Neural-network predictions for known or invented materials (not first-principles results):

- copper vanadium oxide CuV2O6 (P-1), (010) slab: ML-r²SCAN ionization potential (IP) 7.83 eV